Estimated by a model fitted to DFT

| Formula | Method | Work of separation (WoS) [J/m2] |
|---|---|---|
| cubic PdCu<sub>3</sub>(100)/orthorhombic Ni<sub>2</sub>Si(001) stack | ML-estimated r2SCAN+rVV10 | 3.6 |